Within ML-r2SCAN, a pair of H_S and S_H antisite defects in C16H12N2S (#2) (charge: 0) is found to have a total energy change on exchanging the positions of two nearby atoms of 0.9 eV. Pb vacancy in PbP7 (P21/c) was studied in ML-HSE06 (remark: further charges may be stable), where its acceptor level (0/1-) above Ev equals 0.2 eV.